# ML estimates for real and hypothetical materials (not simulated directly)

ML-r2SCAN+U shifted to the HSE06 gap run on Tl₂Fe₃Sb₄S₂O₂₄ (#12) finished: birefringence Δn at long wavelengths = 0.05
ML-r2SCAN+U shifted to the HSE06 gap run on Cs₂TiU₃O₁₂ (#166) finished: birefringence Δn at long wavelengths = 0.023
ML-r2SCAN shifted to the HSE06 gap run on KNaAl₂Si₂O₈ (#4) finished: birefringence Δn at long wavelengths = 0.004
ML-r2SCAN shifted to the HSE06 gap run on Li₂Mg₃Zn₃Ge₂O₁₁ (#33) finished: birefringence Δn at long wavelengths = 0.010
ML-r2SCAN+U shifted to the HSE06 gap run on NaCuFeF₆ (#15) finished: birefringence Δn at long wavelengths = 0.06
ML-r2SCAN+rVV10 shifted to the HSE06 gap run on AlTe (aluminium monotelluride) (#42) finished: birefringence Δn at long wavelengths = 0.16
ML-r2SCAN+rVV10 shifted to the HSE06 gap run on CuAs₄C₇ (#5) finished: birefringence Δn at long wavelengths = 0.6
ML-r2SCAN shifted to the HSE06 gap run on Ba₂CaTh₂O₇ (#139) finished: birefringence Δn at long wavelengths = 0.03
ML-r2SCAN shifted to the HSE06 gap run on Rb₂Y₄Ag₄S₉ (#12) finished: birefringence Δn at long wavelengths = 0.07
ML-r2SCAN+rVV10 shifted to the HSE06 gap run on C8H12CaN6O6 (P-1) finished: birefringence Δn at long wavelengths = 0.4
ML-r2SCAN shifted to the HSE06 gap run on Ba2Pb2ZnO7 (P-421m) finished: birefringence Δn at long wavelengths = 0.03
ML-r2SCAN+rVV10 shifted to the HSE06 gap run on C₁₂H₈Cl₂O₂S (#15) finished: birefringence Δn at long wavelengths = 0.26
ML-r2SCAN+rVV10 shifted to the HSE06 gap run on C₈F₉N₅O₂S (#2) finished: birefringence Δn at long wavelengths = 0.5
ML-r2SCAN+rVV10 shifted to the HSE06 gap run on Re₄Te₃O₁₀F₁₄ (#44) finished: birefringence Δn at long wavelengths = 0.18
ML-r2SCAN shifted to the HSE06 gap run on SnLi₂F₆ (#162) finished: birefringence Δn at long wavelengths = 0.007
ML-r2SCAN shifted to the HSE06 gap run on K2SnRh2Se6 (C2/m) finished: birefringence Δn at long wavelengths = 0.5